Estimated by a model fitted to DFT

{"compound": "monoclinic HfO2", "space_group": "P21/c", "system": "Na_Hf-W_Hf complex", "method": "surrogate HSE06", "energy released by the reaction Na_Hf(-3) + W_Hf(0) → Na_Hf–W_Hf(-3) [eV]": 0.17}
{"compound": "GeO2", "system": "+6 state of W_int, α-quartz", "method": "ML-r2SCAN", "rate-limiting migration barrier [eV]": 1.78}
{"compound": "monoclinic ZrO2", "system": "nearest-neighbor pair of an O atom at an interstitial site and Mg at a Zr site", "method": "ML-predicted HSE06", "binding energy of the complex formed via Mg_Zr(-2) + O_i(0) → Mg_Zr–O_i(-2) [eV]": 0.47}
{"compound": "4H-SiC", "system": "Be at a Si site next to an extra, interstitial N atom", "method": "ML-estimated HSE06", "defect-pair binding energy for Be_Si(0) + N_i(+1) → Be_Si–N_i(+1) [eV]": 3.28}
{"compound": "α-Ge", "system": "complex of Be on the Ge site and a N_Ge substitution", "method": "ML-predicted HSE06", "fixed-charge binding energy for Be_Ge(-2) + N_Ge(+1) → Be_Ge–N_Ge(-1) [eV]": 1.03}
{"compound": "InGaZnO4", "space_group": "P2/m", "system": "+1 state of the interstitial Fe atom, ordered crystalline", "method": "ML-HSE06", "diffusion barrier [eV]": 0.35}
{"compound": "sinoite (Si2N2O)", "system": "Na on Si's site next to P on Si's site", "method": "surrogate HSE06", "remark": "shallow levels aren't counted", "-2/-4 thermodynamic level (from VBM) [eV]": 6.23}
{"compound": "tetragonal SrTiO3", "system": "first-neighbour pair formed by an interstitial N atom and a single Si atom replacing Ti", "method": "estimated HSE06", "remark": "shallow levels aren't counted", "+2/+1 level relative to the VBM [eV]": 1.56}